All results below come from a machine-learned surrogate that estimates what the named method would give; none is a calculation or measurement. Some random noise has been added.

This section concerns the C-on-Ge substitution paired with one Cu atom in place of a host Si atom at nearest-neighbour distance in SiGe, whose binding energy (neutral pair relative to its separate neutral parts, positive if bound) in ML-predicted HSE06 is 0.47 eV.
The neutral-state binding energy obtained with ML-predicted HSE06 for S at an interstitial site directly beside vanadium substituting for Ge in SiGe (F-43m) is about 2.2 eV.
Next is Li at an interstitial site paired with Li at an interstitial site at nearest-neighbour distance in silicon, where ML-predicted HSE06 puts the pair stabilization energy (energy saved by combining two neutral defects into a neutral complex) at 0.3 eV.
According to ML-predicted HSE06, the association energy (energy released on pairing, with all species neutral) for silicon with W at an interstitial site sitting right next to one H atom in an interstitial position equals 1.2 eV.
Next is the Pt-on-Ge substitution with a substitutional B atom as its nearest neighbour in germanium, where ML-predicted HSE06 puts the pairing energy (isolated neutral defects minus neutral pair, positive if bound) at -0.17 eV.
Evaluating the pairing energy (isolated neutral defects minus neutral pair, positive if bound) for Mg on a host lattice site in the first coordination shell of Ba at a site normally held by Ge in Ge (Fd-3m) with ML-predicted HSE06 gives 2.2 eV.
For germanium containing the Na interstitial attached to the vacancy-centred B3V cluster, the attachment energy (one extra neutral interstitial joining a neutral cluster, positive if bound) at the ML-predicted HSE06 level of theory is 3.12 eV.
Applied to a single O interstitial attached to the Te4V complex in silicon, ML-predicted HSE06 gives the sequential binding energy (energy with which the preformed neutral cluster holds one further neutral interstitial) as 0.6 eV.
Density functional theory with ML-predicted HSE06 puts the complex binding energy (sum of the two neutral formation energies minus that of the neutral pair) for vanadium at an interstitial site and Ru at a site normally held by Ge on neighbouring sites in SiGe, ordered as zinc blende (the real alloy is random) at 1.65 eV.
According to ML-predicted HSE06, the binding energy for Ru at a site normally held by Ge and Zr on the Ge sublattice side by side in SiGe (F-43m) (remark: all defects neutral) equals about 0.5 eV.
As for interstitial C attached to a dopant-vacancy complex of composition S3V in Ge, the trap binding energy (last interstitial only, all species neutral, positive if trapped) with ML-predicted HSE06 comes out at about 1.30 eV.
The ML-predicted HSE06 data give the overall binding energy for a vacancy decorated with one S and one Be on adjacent substitutional sites in silicon (remark: all defects neutral) as 4.4 eV.
According to ML-predicted HSE06, the pair binding energy for a substitutional Cr atom immediately neighbouring C at a site normally held by Si in silicon (remark: all defects neutral) equals about 1.0 eV.
Our ML-predicted HSE06 estimate of the binding energy (cost of moving the two defects far apart, all species neutral) for Ag occupying one Ge site as a nearest neighbour of the Zr-on-Ge substitution in SiGe, ordered as zinc blende (the real alloy is random) is about 0.6 eV.
Q: What is the ML-predicted HSE06 total binding energy (neutral cluster relative to all its separate neutral parts, positive if bound) for a vacant site bordered by two As and two N in substitutional positions in Si? A: 8.5 eV.
